Estimates for ideal, clean interfaces

PrHg(100)/Na(100); ML-estimated r2SCAN+rVV10; work of separation per unit area 0.93 J m⁻²
Cr2AlC(0001)/InP(110); ML-estimated r2SCAN+rVV10 (remark: this method failed a lab check: work of separation); work of separation per unit area 3.08 J m⁻²
Ni(111) coating on B-terminated VB2(0001) (aluminium diboride structure); ML-estimated r2SCAN+rVV10 (remark: this method has passed no lab check, and failed one on pairs that react); interface separation energy 4.89 J m⁻²
Ru(10-10)/ScGe(010); ML-estimated r2SCAN+rVV10; work of separation per unit area 3.67 J m⁻²